These calculated values have been blurred a little, so none is exact

{"formula": "baddeleyite (ZrO2)", "case": "complex of substitutional Ca on the Zr sublattice and a Ga atom occupying a Zr site", "xc": "approximate HSE06", "remark": "the host may rearrange around Ca_Zr–Ga_Zr(0); the host may rearrange around Ca_Zr–Ga_Zr(-1)", "thermodynamic 0/-1 level above the valence band [eV]": 0.6}